Predictions of a model fitted to DFT.

Li$_{2}$Ca$_{3}$La$_{3}$AgSe$_{9}$ (P-4m2, tetragonal), T = 300 K | ML-r²SCAN | 90% quantile of the κ$_{L}$-weighted phonon frequency distribution 125 cm-1
Cs$_{2}$BaCaTe$_{3}$ (P222$_{1}$, orthorhombic), T = 300 K | ML-r2SCAN+rVV10 | 90% quantile of the κ$_{L}$-weighted phonon frequency distribution 74.9 cm-1